Approximate values from a learned model for known or invented materials

[ML-r²SCAN+rVV10] 1L MoSSe (Se side down)/aluminum(110) interface: energy per unit area to separate the interface into unrelaxed slabs = 0.60 J m⁻²
[an ML model of the study of a defect (r²SCAN+rVV10, against HSE06's band edges)] calcium bismuth iodide (Ca₂BiI) in R3̄m, interstitial Au atom (remark: further charges may be stable): defect formation energy for a midgap Fermi level, minimized over the allowed atomic chemical potentials = 1.34 eV
[ML-r²SCAN] silver, Ba as a dilute alloying solute: solution energy relative to the elemental solute = 1.05 eV
[ML-r²SCAN+U] Mn₈VGe₁₅O₄₀ in P1̄: shear modulus μ = 81 GPa
[ML-r²SCAN+rVV10] a-BaTaBSiOxNy (Ba:Ta:B:Si = 40:35:13:12, O:N = 66:34) (remark: a learned potential made the glass): ΔE_f = -2.47 eV atom⁻¹
[ML-HSE06 with spin–orbit coupling] AlAs0.125P0.875/GaAs0.5P0.5 on Al0.3125Ga0.6875P(001) (remark: this method failed a lab check): conduction band lineup (second layer measured from the first layer) = 0.61 eV
[ML-r²SCAN, with HSE06's ε∞] strontium copper rhodium oxide (Sr₃CuRhO₆) in C2/c: static k value = 12.5
[ML-r²SCAN] Na-Ca-Cu compound Na₂CaCu₉ in P4/mbm, (221) surface plane: adsorption energy E_ads of H at the r2SCAN level = -0.53 eV
[ML-r²SCAN+rVV10] Mg₂Ga₂Te₂S₃ in P3̄m1: effective hole mass = 1.13 m₀
[ML-r²SCAN] Th3TiO8 in P-1, Th and Ti on each other's sites, charge: 0: formation energy of a close antisite pair = 1.27 eV
[ML-HSE] europium thioaluminate in Cccm, (110) surface plane, from the bulk band edges: ionization energy = 5.13 eV
[ML-r²SCAN+U] MgMn2Zn2Hg3O8 in I41/a: shear modulus μ = 23.3 GPa